Machine-learning estimates, not calculations

When a C dopant on a N site adjacent to a Ga dopant on a Si site in Si2N2O [No. 36] is calculated with ML-DFT-HSE06 (remark: shallow levels aren't counted), the (2-/1-) level relative to the valence band maximum is 3.79 eV.